Surrogate-model predictions

Crystal  Theory  Remark  Interfacial work of separation [J/m²]
film of tetragonal Ir$_3$Si(101) on AuCu3-type TmIn$_3$(100)  ML-r2SCAN+rVV10  -  3.55
Fe(110)/NbSi$_2$(0001) (C40 structure)  ML-r2SCAN+rVV10  this method has passed no lab check, and failed one on pairs that react  4.5
film of tetragonal Sn(100) on cubic CuI(110)  ML-r2SCAN+rVV10  this method failed a lab check: work of separation  0.47
film of tetragonal MoO$_2$(100) on α-Ti$_3$SiC$_2$(0001)  ML-r2SCAN+rVV10  -  4.32
film of tetragonal Sn(100) on β-WP$_2$(010)  ML-r2SCAN+rVV10  -  1.15
film of orthorhombic SrNbO$_3$(010) on antifluorite Rh$_2$P(110)  ML-r2SCAN+rVV10  -  2.23
film of cubic PtAl(110) on orthorhombic Ag$_2$SeO$_4$(011)  ML-r2SCAN+rVV10  this method failed a lab check: work of separation  2.16
film of orthorhombic PtSi(011) on hexagonal Be(10-10)  ML-r2SCAN+rVV10  -  2.63
P31c Si3N4(10-10) on Fm-3m CaF2(110)  ML-r2SCAN+rVV10  -  1.81
Cmcm Y3Ge4(001) on Im-3m W(100)  ML-r2SCAN+rVV10  -  3.46
film of hcp Os(0001) on orthorhombic AuSn$_4$(010)  ML-r2SCAN+rVV10  -  2.73
Fm-3m Al(100) on Pm-3m Sr3BiN(100)  ML-r2SCAN+rVV10  this method failed a lab check: work of separation  1.34
Fm-3m ScB12(110) on Pnnm Pd2B(101)  ML-r2SCAN+rVV10  -  3.21
film of cubic AcH$_2$(111) on trigonal MgO$_2$H$_2$(0001)  ML-r2SCAN+rVV10  this method failed a lab check: work of separation  0.14
Fm-3m CaTe(100) on P4/nmm BaHCl(001)  ML-r2SCAN+rVV10  -  0.74
film of fcc Co(110) on TiSi$_2$(111) [Fddd]  ML-r2SCAN+rVV10  -  3.93
film of cubic GaAs(110) on tetragonal AlGaAs$_2$(100) [zincblende (110)]  ML-r2SCAN+rVV10  -  1.87
film of monoclinic ScTaO$_4$(110) on tetragonal GeO$_2$(110)  ML-r2SCAN+rVV10  -  0.98
film of orthorhombic CsPbBr$_3$(010) on cubic NaCl(110)  ML-r2SCAN+rVV10  -  0.43
film of bcc Nb(111) on orthorhombic ScGe$_2$(021)  ML-r2SCAN+rVV10  -  3.78
I41/amd Zr9S2(101) on Pnma Sn2S3(001)  ML-r2SCAN+rVV10  this method failed a lab check: work of separation  3.66
film of cubic YIr$_2$(100) on rhombohedral LaCuO$_3$(11-20)  ML-r2SCAN+rVV10  -  3.75
film of perovskite YScO$_3$(001) on rhombohedral TlBiS$_2$(10-14)  ML-r2SCAN+rVV10  -  0.99
film of hexagonal AlB$_2$(0001) on tetragonal CuGaS$_2$(101)  ML-r2SCAN+rVV10  this method failed a lab check: work of separation  1.26
film of monoclinic NbSb$_2$(10-1) on rhombohedral KBrO$_3$(11-20)  ML-r2SCAN+rVV10  this method failed a lab check: work of separation  0.51
film of tetragonal Cu$_2$CdGeSe$_4$(001) on tetragonal SnF$_4$(001)  ML-r2SCAN+rVV10  -  0.32
film of tetragonal TaMoN(001) on cubic ZnGa$_2$O$_4$(100)  ML-r2SCAN+rVV10  this method failed a lab check: work of separation  2.57
film of CaCu5-type ThIr$_5$(0001) on hexagonal K$_3$Sb(0001)  ML-r2SCAN+rVV10  this method failed a lab check: work of separation  1.62
I41/amd TiO2(101) on P63mc InN(10-10)  ML-r2SCAN+rVV10  -  1.03
P6/mmm MgB2(10-10) on C2/m Ga2O3(100)  ML-r2SCAN+rVV10  this method failed a lab check: work of separation  1.81
film of orthorhombic Si$_2$CN$_4$(100) on orthorhombic BeSiN$_2$(010)  ML-r2SCAN+rVV10  -  2.45
film of hexagonal Pd$_2$Si(0001) on cubic K$_2$SiF$_6$(111)  ML-r2SCAN+rVV10  this method failed a lab check: work of separation  0.3